BaSc₂Ge₃O₁₀ (#217)
functional: ML-r2SCAN shifted to the HSE06 gap
refractive index at 589 nm: 1.85

In₂CeBr₆ (#128)
functional: ML-r2SCAN+rVV10 shifted to the HSE06 gap
refractive index at 589 nm: 2.46

Rb6ZrSnAs6S16 (P422)
functional: ML-r2SCAN shifted to the HSE06 gap
refractive index at 589 nm: 2.48

Pr₂O₃ (praseodymium(III) oxide) (#164)
functional: ML-r2SCAN+rVV10 shifted to the HSE06 gap
refractive index at 589 nm: 2.08

SrBr2 (Pbca)
functional: ML-r2SCAN+rVV10 shifted to the HSE06 gap
refractive index at 589 nm: 1.85

LaRhSbO₆ (#149)
functional: ML-r2SCAN shifted to the HSE06 gap
refractive index at 589 nm: 2.28

K2MgI2Cl2 (I4/mmm)
functional: ML-r2SCAN+rVV10 shifted to the HSE06 gap
refractive index at 589 nm: 1.82

C₆H₁₆Br₄CuO₂ (#5)
functional: ML-r2SCAN+rVV10 shifted to the HSE06 gap
refractive index at 589 nm: 1.86

Cs₂NaLuAs₂ (#72)
functional: ML-r2SCAN+rVV10 shifted to the HSE06 gap
refractive index at 589 nm: 2.81

CaCe₄MgCo₆P₄O₂₄ (#3)
functional: ML-r2SCAN+U shifted to the HSE06 gap
refractive index at 589 nm: 1.87

ZrCl3 (P63/mcm)
functional: ML-r2SCAN+U+rVV10 shifted to the HSE06 gap
refractive index at 589 nm: 1.77

N₂₀H₁₄O₄ (#2)
functional: ML-r2SCAN+rVV10 shifted to the HSE06 gap
refractive index at 589 nm: 1.77